Calculated results with some random noise added

crystal; symmetry; system; functional; remark; result
θ-Al2O3; C2/m; Hf substituting for Al with a vacancy left by a missing O atom as its nearest neighbour; approximate HSE06; -; 0/-1 level relative to the VBM 5.51 eV
diamond-cubic Ge; -; complex of Si at a site normally held by Ge and one H atom in an interstitial position at nearest-neighbour separation; approximate HSE06; -; transition level above valence band (+1/-1) 0.27 eV
HfO2; Pca21; first-neighbour pair formed by C substituting for O and substitutional La on the Hf site; approximate HSE06; -; ε(-1/-2) − E_V 3.48 eV
quartz-type GeO2; -; S substituting for O; approximate HSE06; the host may rearrange around S_O(+2); transition level above valence band (+2/+1) 0.83 eV
wurtzite GaN; P63mc; Be interstitial with Mn at a site normally held by Ga as its nearest neighbour; approximate HSE06; -; +2/+1 level, VBM-referenced 1.14 eV
4H-SiC; -; first-neighbour pair formed by the O-on-C substitution and As on the Si sublattice; approximate HSE06; -; ε(+2/+1) referenced to the valence band edge 0.4 eV
monoclinic ZrO2; -; nearest-neighbour configuration of Ca substituting for Zr and a single Ca atom replacing Zr; approximate HSE06; "the host may rearrange around Ca_Zr–Ca_Zr(-1); the host may rearrange around Ca_Zr–Ca_Zr(-2)"; ε(-1/-2) referenced to the valence band edge 1.01 eV
anatase TiO2; -; 1NN complex of substitutional Mg on the Ti site with the H_i defect; approximate HSE06; "the host may rearrange around Mg_Ti–H_i(+2); the host may rearrange around Mg_Ti–H_i(+1)"; thermodynamic charge transition level (+2/+1) from the valence band 0.68 eV
hafnon, HfSiO4; -; 1NN complex of a single H interstitial with P occupying one Si site; approximate HSE06; some electrons of P_Si–H_i(-4) may be the host's own; location of ε(-2/-4) above the valence band edge 6.95 eV
β-Si3N4; -; Al-on-Si substitution adjacent to Ge occupying one Si site; approximate HSE06; "Al_Si–Ge_Si(-3) has rearranged away from the named sites; some electrons of Al_Si–Ge_Si(-3) may be the host's own"; E(-1/-3) − E_VBM 5.08 eV
HfZrO4; Pc; Al_Zr-H_i complex, an ordered alloy; approximate HSE06; -; transition level above valence band (+1/0) 0.62 eV